Surrogate-model predictions

polar orthorhombic HfO2 (space group Pca21), nearest-neighbor pair of an extra, interstitial oxygen atom and yttrium substituting for hafnium
functional: estimated HSE06
binding energy (positive if they attract) (Y_Hf(-1) + O_i(0) → Y_Hf–O_i(-1)): 0.3 eV